According to ML-r²SCAN and HSE06, lanthanum magnesium gallium sulfide (La3MgGaS7) [P-4m2] has a largest longitudinal g of 155 mV m/N.
According to ML-DFT (r2SCAN), V2Ge3As4O18 [R3m] has a largest longitudinal g of 20 mV m/N.
At the ML-DFT (r2SCAN) level, RbMn4Re3N3O21 [R3] shows a largest longitudinal g of 85 mV m/N.
At the ML-DFT (r2SCAN) level, RbZnAsS3 [Cc] shows a largest longitudinal g of 103 mV m/N.
According to ML-r²SCAN+rVV10 and r²SCAN, Ba4OBr6 [P63mc] has a largest longitudinal g of 132 mV m/N.
At the ML-r²SCAN+U and HSE06 level, nickel chromium zirconium oxide (NiCr2ZrO6) [P63] shows a largest longitudinal g of 22 mV m/N.
According to ML-DFT (r2SCAN), Ba3(LuO3)(AsO4) [P63mc] has a largest longitudinal g of 33 mV m/N.
According to ML-DFT (r2SCAN), Cu6GeMoS8 [P63mc] has a largest longitudinal g of 6 mV m/N.
At the ML-DFT (r2SCAN) level, Ca3GeO5 [P21] shows a largest longitudinal g of 46 mV m/N.
At the ML-DFT (r2SCAN) level, orthorhombic LiInS2 shows a largest longitudinal g of 104 mV m/N.
At the ML-DFT (r2SCAN) level, strontium magnesium tin oxide (Sr2MgSn2O7) [I23] shows a largest longitudinal g of 41 mV m/N.
According to ML-DFT (r2SCAN), silver nickel vanadium oxide (AgNiVO4) [I-4] has a largest longitudinal g of 71 mV m/N.